- Li3BaSr2Sb2As (Amm2): ML-r2SCAN+rVV10 hole mass (along c) 1.0 m_e
- MgAs2Br2 (R-3m): ML-r2SCAN meta-GGA hole mass (along c) 1.4 m_e
- ZrLa2P2N6 (R-3m): ML-r2SCAN meta-GGA hole mass (along c) 0.7 m_e
- MgHgO2 (R-3m): ML-r2SCAN meta-GGA hole mass (along c) 1.5 m_e
- Na3P4 (R-3c): ML-r2SCAN meta-GGA hole mass (along c) 2.2 m_e
- Cr2Rb2AsPF12 (Cmc21): ML-r2SCAN+U hole mass (along c) 25 m_e
- IrNa6O6 (C2/m): ML-r2SCAN meta-GGA hole mass (along c) 12 m_e
- VSi2O6 (C2/c): ML-r2SCAN+U hole mass (along c) 4 m_e
- ZnSe2TeCl6 (R3): ML-r2SCAN+U hole mass (along c) 5 m_e
- ZnGaScTe4 (I-4): ML-r2SCAN+rVV10 hole mass (along c) 0.9 m_e
- BaB2Se4 (P4/nbm): ML-r2SCAN+rVV10 hole mass (along c) 1.0 m_e
- Na2SrBr4 (Pbam): ML-r2SCAN+rVV10 hole mass (along c) 2.1 m_e
- Cs3Rb3Am4F18 (P-1): ML-r2SCAN+U+rVV10 hole mass (along c) 39 m_e
- SnPaCl6 (R-3): ML-r2SCAN+rVV10 hole mass (along c) 27 m_e
- La4As2O9 (P1): ML-r2SCAN meta-GGA hole mass (along c) 5 m_e
- YGeBO5 (P21/m): ML-r2SCAN meta-GGA hole mass (along c) 3 m_e
- InZr2SiN5 (Cmmm): ML-r2SCAN meta-GGA hole mass (along c) 1.0 m_e
- K2CaS2 (R3): ML-r2SCAN+rVV10 hole mass (along c) 5 m_e
- GaMnCdO4 (P4122): ML-r2SCAN+U hole mass (along c) 6 m_e
- ZnCaSrRaO4 (P21): ML-r2SCAN meta-GGA hole mass (along c) 4 m_e
- clinopyroxene CoGeO3: ML-r2SCAN+U hole mass (along c) 6 m_e
- Ba8Sb5Cl (I-4): ML-r2SCAN+rVV10 hole mass (along c) 1.0 m_e
- HfBa3S6 (P3m1): ML-r2SCAN+rVV10 hole mass (along c) 2.2 m_e
- Sn4CSeO12 (P-3m1): ML-r2SCAN meta-GGA hole mass (along c) 7 m_e
- Sc2Sr3TeO9 (P63mc): ML-r2SCAN meta-GGA hole mass (along c) 4 m_e
- Ra2C3O3F8 (Pca21): ML-r2SCAN meta-GGA hole mass (along c) 14 m_e
- VCoO4 (P2/c): ML-r2SCAN+U hole mass (along c) 2.0 m_e
- MgSe (R-3m): ML-r2SCAN+rVV10 hole mass (along c) 0.4 m_e
- Cd4Ca4AsP3Cl4 (P-1): ML-r2SCAN+rVV10 hole mass (along c) 2.7 m_e
- KTlCa2Cl8 (C2/m): ML-r2SCAN+U+rVV10 hole mass (along c) 6 m_e
- LaTl3K4O8 (Cm): ML-r2SCAN meta-GGA hole mass (along c) 4 m_e
- ThSrRb2Se4 (P2/m): ML-r2SCAN+rVV10 hole mass (along c) 2.5 m_e